## amorphous Zr70Hf20P10 oxide
ML-r2SCAN+rVV10 results
remark: a learned potential made the glass
⟨CN_cation⟩: 6.26

## amorphous Hf68Ca16Al16 oxide
ML-r2SCAN+rVV10 results
remark: a learned potential made the glass
⟨CN_cation⟩: 6.05

## Si-B-O-N glass (cation ratio Si:B = 94:6, N/(N+O) = 0.3)
ML-r2SCAN+rVV10 results
remark: a learned potential made the glass
⟨CN_cation⟩: 3.91

## Al0.37Si0.32Ta0.31Ox glass
ML-r2SCAN+rVV10 results
remark: a learned potential made the glass
⟨CN_cation⟩: 4.52